1. R-3m PdCoO2(0001) on P42/nmc ZrO2(101): ML-r2SCAN+rVV10 with HSE06 band edges (remark: this method failed a lab check) Schottky barrier to the conduction band 2.11 eV
2. LaNi2(110) [Fd-3m] contact on AlTaO4(010) [Pbcn]: ML-r2SCAN+rVV10 with HSE06 band edges (remark: this method failed a lab check) Schottky barrier to the conduction band 0.71 eV
3. NbAs(001) [I41md] contact on MnTe(11-20) [P63/mmc]: ML-r2SCAN+rVV10 with HSE06 band edges (remark: this method failed a lab check) Schottky barrier to the conduction band 0.66 eV
4. R-3c Ti2O3(11-20) on Pnma MgB4(100): ML-r2SCAN+rVV10 with HSE06 band edges (remark: this method failed a lab check) Schottky barrier to the conduction band 0.98 eV
5. PtSe2(0001) [P-3m1] contact on La2SiO5(100) [P21/c], lattice match 2: ML-r2SCAN+rVV10 with HSE06 band edges (remark: this method failed a lab check) Schottky barrier to the conduction band 4.58 eV
6. Nb3B2(100) [P4/mbm] contact on Sc2Si2O7(110) [C2/m]: ML-r2SCAN+rVV10 with HSE06 band edges (remark: this method failed a lab check) Schottky barrier to the conduction band 1.44 eV
7. Pm-3m Pd3Sn(100) on Pnma SrZrO3(101), fit 2: ML-r2SCAN+rVV10 with HSE06 band edges (remark: this method failed a lab check) Schottky barrier to the conduction band 2.45 eV
8. Ta2N(0001) [P-31m] contact on Y2Si2O7(110) [C2/m]: ML-r2SCAN+rVV10 with HSE06 band edges (remark: this method failed a lab check) Schottky barrier to the conduction band 1.67 eV